Surrogate-model predictions

Q: What does ML-HSE06 hybrid DFT give for a Lu(Si)-Si(C) pair in 4H-SiC?
A: The pair binding energy (isolated defects minus complex) for Lu(Si)[+1] + Si(C)[+1] + h⁺ ⇌ (Lu(Si)–Si(C))[+3] is 2.8 eV.